Surrogate-model predictions

rutile TiO2, Nb occupying one Ti site immediately neighbouring a single Zn atom replacing Ti
functional: ML-predicted HSE06
binding energy associated with Nb_Ti(+1) + Zn_Ti(-2) → Nb_Ti–Zn_Ti(-1): 0.18 eV

α-quartz SiO2, nearest-neighbor pair of an extra, interstitial oxygen atom and substitutional copper on the silicon sublattice
functional: ML-estimated HSE06
remark: shallow levels aren't counted
transition level for 0/-1 relative to the VBM: 1.92 eV

cubic In2O3, nearest-neighbour pair of a vacancy on the O sublattice and Cl on the O sublattice
functional: ML-estimated HSE06
remark: shallow levels aren't counted
+2/+1 thermodynamic level (from VBM): 2.42 eV

θ-Al2O3, single P atom replacing O as a nearest neighbour of a single S atom replacing O
functional: ML-HSE06
charge-conserving binding energy for P_O(+3) + S_O(0) → P_O–S_O(+3): 1.62 eV

zinc-blende GaP, interstitial Ge atom in the +4 charge state
functional: estimated HSE06
energy barrier for diffusion (excluding formation): 2.01 eV

β-Ga2O3, interstitial H atom in the first coordination shell of Ti on the Ga sublattice
functional: ML-HSE06
pair binding energy at total charge +2: -0.39 eV

wurtzite AlN in P63mc, substitutional Ba on the Al site directly beside the Mg-on-Al substitution
functional: surrogate HSE06
binding energy associated with Ba_Al(+1) + Mg_Al(-1) → Ba_Al–Mg_Al(0): 0.82 eV

HfO2 in Pca21, extra, interstitial Li atom beside Ta on the Hf site
functional: estimated HSE06
remark: shallow levels aren't counted
position of the 0/-2 level above the VBM: 4.99 eV